Crystal  Space group  System  Functional  Remark  Result
La₃Gd₃SbPO₆  Cc  -  ML-DFT (r2SCAN)  -  electron effective mass 1.52 m_e
Pr2WO6  I4/mmm  -  ML-r2SCAN+rVV10  4f levels left out  predicted band gap 2.85 eV
C16H16O2S  P-1  -  an ML model of an optimally tuned hybrid with spin-orbit coupling  -  predicted band gap 5.24 eV
Sr2FeTaO6  P21/c  -  ML-r2SCAN+U  without LO-TO splitting  highest zone-center phonon 846 cm-1
In0.3125Al0.3125Ga0.375As0.25P0.75/Al0.0625Ga0.9375As on GaAs(001)  -  -  ML-HSE06 + spin-orbit coupling  this method failed a lab check  hole barrier from the first layer into the second -0.45 eV
CoSi₈Mo₁₆Ru₇  I4̄m2  -  ML-DFT (r2SCAN)  -  shear modulus 123 GPa
ScFe₂Sn  P4/mmm  Sn_Fe + Fe_Sn antisite pair, charge: 0  ML-DFT (r2SCAN)  -  energy to exchange two nearby atoms 0.75 eV
Sr₂AlO₃F  F4̄3m  -  ML-DFT (r2SCAN)  -  shear modulus 44.1 GPa
cubic strontium titanate (110) on top of orthorhombic copper antimony disulfide (001)  -  -  ML-r2SCAN+rVV10  this method failed a lab check  work of separation 0.67 J/m²
(001) SrMgGe₂O₆ surface  C2/c  from the bulk band edges  ML-hybrid DFT (HSE06)  -  ionization potential 7.18 eV
Ti host with Ga solute at T = 850 K  -  -  ML-DFT (r2SCAN)  -  free energy of segregation to grain boundaries -0.26 eV
MgSiTeO₆  P3̄1c  -  ML-DFT (r2SCAN)  -  formation energy -2.15 eV/atom
(100) Cu₂ScAlO₄ surface  C2/m  -  ML-r2SCAN+rVV10  -  ionization potential 4.75 eV
amorphous Ti₂₁.₉Hf₆.₈La₅.₅O₆₅.₈  -  -  ML-r2SCAN+rVV10  a learned potential made the glass  Young's modulus 119 GPa
C₄H₇AsO₂F₂  Fdd2  -  ML-hybrid DFT (HSE06)  -  predicted band gap 6.14 eV
hafnium ditelluride–monolayer palladium disulfide interface  -  -  ML-r2SCAN+rVV10 with HSE06 band edges  this method failed a lab check  electron barrier 0.87 eV
(0001) Fe₅Cu surface  P3̄m1  -  ML-DFT (r2SCAN)  -  work function 4.28 eV
(111) YMg₂Au surface  Cmcm  -  ML-DFT (r2SCAN)  -  surface energy 1.06 J/m2
(100) Ti₇SiSb₈ surface  Fm3̄m  -  ML-RPBE  -  adsorption energy of H by RPBE -0.07 eV
amorphous Ta₂₄Si₃.₅Ti₁.₈O₇₀.₇  -  -  ML-r2SCAN with HSE06's shift  a learned potential made the glass; this method failed a lab check  predicted Tauc gap 4.65 eV
Pd₄SeSO₁₀  P1̄  -  ML-DFT (r2SCAN)  -  mean linear thermal expansion at 300 K 7.1 ppm/K
Mg₅CdS₆  C2/m  -  ML-r2SCAN+rVV10  -  bulk modulus 84 GPa
amorphous SiO2/HfO2 with an oxide layer of 75% Dy and 25% Eu  -  -  ML-DFT (r2SCAN)  a learned potential made the glass; this method failed a lab check; the HfO2 is largely crystalline  threshold shift -0.406 V
amorphous Sr₁₂.₇Ta₉.₇Al₈.₆Si₆.₄O₆₂.₆  -  -  an ML model of a learned potential  -  density 4.83 g/cm³
Ag₂HgSiO₄  Pmn2₁  -  ML-r2SCAN+rVV10  -  formation energy -1.25 eV/atom
CuInSiSe4  I-4  -  ML-DFT (r2SCAN)  -  mean lattice thermal conductivity with one isotope of each element at 300 K by the Boltzmann equation in r2SCAN 4.9 W/(m K)
amorphous SiO2/HfO2 with an oxide layer of 50% Mo and 50% Po  -  -  ML-DFT (r2SCAN)  a learned potential made the glass; this method failed a lab check; the HfO2 is largely crystalline  threshold shift -0.794 V
ZrSc₂AlRh₆  Fmmm  -  ML-DFT (r2SCAN)  -  bulk modulus 178 GPa
MgGeBi₂PO₈  C2/c  -  ML-DFT (r2SCAN)  -  electronic permittivity by r2SCAN 4.50
amorphous Ti₂₆.₅Ta₅.₈O₆₇.₆  -  -  ML-r2SCAN+rVV10  a learned potential made the glass  Young's modulus 116 GPa
Sr₂LaMn₂O₇  I4mm  -  ML-r2SCAN+U  -  plasma frequency 2.65 eV
indium arsenide (InAs)  F4̄3m  point defect Hᵢ  ML-r2SCAN+rVV10 with HSE06 band edges  further charges may be stable  transition level above valence band (+1/0) 0.42 eV